Rough figures, taken from calculations and perturbed at random.

For a F dopant on an O site in cubic yttrium sesquioxide (Ia-3), the metastable transition level below conduction band (0/-1) at the approximate HSE06 level of theory is about 0.28 eV.
Density functional theory with approximate r²SCAN puts the migration barrier (in all three dimensions) for Cu migration by the interstitial mechanism in Si (Fd-3m, diamond-cubic, charge 0, unpaired electrons: 1) (remark: At the lowest form or the saddle a carrier is only weakly bound, and spreads over much of the supercell) at about 0.57 eV.
Our approximate r2SCAN+rVV10 with HSE06 band edges estimate of the electron barrier from the lower sheet into the upper for BiOCl on Mg(OH)2 (remark: unreliable, as it has next to no gap) is -3.69 eV.
For B on Ge's site next to a vacancy of Si in zinc-blende SiGe (F-43m, an ordered alloy), the approximate HSE06 binding energy (positive if they attract) (Fermi level at the conduction band's bottom) is -0.58 eV.
For a system consisting of migration of the Mo interstitial in tetragonal titanium(IV) oxide (I4_1/amd, anatase, 4+ charge state) (remark: If the spin changes on the way, to 2 unpaired electrons, the barrier in r2SCAN could be as low as 1.45 eV; If the spin changes on the way, to 2 unpaired electrons, the barrier in HSE06 could be as low as 1.45 eV), the approximate HSE06 migration barrier (in all three dimensions) is about 1.4 eV.
In approximate HSE06, the binding energy (positive if they attract) (between neutral defects) associated with a Sc dopant on a Ti site paired with a Sr-site vacancy in antiferrodistortive strontium titanium trioxide (remark: sensitive to the host's soft mode; the perfect host can distort, which the reference lacks; the host may rearrange around Sc_Ti–v_Sr(0); the host may rearrange around v_Sr(0)) is about 0.76 eV.
